{"formula": "AtLaNa2O6", "sg": "R-3", "xc": "ML-DFT-r2SCAN", "heat of formation [eV atom⁻¹]": -1.7}
{"formula": "Zn3Cd4Ni2Hg3O12", "sg": "P1", "case": "(010) surface, from the bulk band edges", "xc": "ML-DFT-HSE06", "valence band maximum below the vacuum level [eV]": 6.1}
{"formula": "sodium magnesium aluminum arsenide Na4MgAlAs3", "sg": "P21/c", "case": "temperature: 300", "xc": "ML-DFT-r2SCAN", "mean κ_lat at 300 K with no phonon–isotope scattering (r2SCAN phonon BTE) [W m-1 K-1]": 1.0}
{"formula": "film of MgPd on ZnO (000-1)", "xc": "ML-r²SCAN with HSE06 band edges", "remark": "this method failed a lab check", "Schottky barrier to the conduction band [eV]": 0.1}
{"formula": "magnesium copper germanide Mg6CuGe", "sg": "P4/mmm", "xc": "ML-DFT-PBEsol", "room-temperature resistivity [μΩ·cm]": 11}
{"formula": "P63/m Ba4Ta2O9 (0001)/I4/mcm BaTe2 (100)", "xc": "ML-r²SCAN+rVV10 with HSE06 band edges", "valence band lineup (Ba4Ta2O9 measured from BaTe2) [eV]": -2.3}
{"formula": "amorphous Cu60Ti21Zr19 oxide", "xc": "ML-r²SCAN+rVV10", "remark": "a learned potential made the glass", "mass per unit volume [g/cc]": 5.3}
{"formula": "lanthanum gadolinium oxide La5Gd3O12", "sg": "I212121", "xc": "ML-DFT-r2SCAN", "remark": "without LO-TO splitting", "ω_max(Γ) [cm^-1]": 537}
{"formula": "ScSbSe3", "sg": "P21/m", "case": "N on Se's site", "xc": "ML-DFT-HSE06", "remark": "further charges may be stable", "acceptor level (0/1-) above Ev [eV]": 0.0}
{"formula": "Ca3Sc7Al10Ru5", "sg": "R-3m", "xc": "ML-DFT-r2SCAN", "incompressibility [GPa]": 93}
{"formula": "In0.5625Al0.0625Ga0.375P/AlAs0.8125P0.1875 on InP(001)", "xc": "ML-HSE06+SOC", "remark": "this method failed a lab check", "conduction band lineup (AlAs0.8125P0.1875 measured from In0.5625Al0.0625Ga0.375P) [eV]": 0.0}
{"formula": "Hg in Al at 800 K", "xc": "ML-DFT-r2SCAN", "grain boundary segregation free energy [eV]": -0.4}
{"formula": "Sr2Nb2O5", "sg": "Cmcm", "xc": "ML-DFT-r2SCAN", "incompressibility [GPa]": 156}
{"formula": "Pm-3m PrCd (111) with a R-3m LiPb (01-12) overlayer", "xc": "ML-r²SCAN+rVV10", "remark": "this method failed a lab check", "W_sep [J/m^2]": 1.6}
{"formula": "Zr-Ag-In compound Zr2Ag3In3", "sg": "Pmmm", "xc": "ML-DFT-r2SCAN", "heat of formation [eV atom⁻¹]": -0.2}
{"formula": "AlGeO6Ta", "sg": "Pc", "xc": "ML-DFT-r2SCAN", "heat of formation [eV atom⁻¹]": -2.7}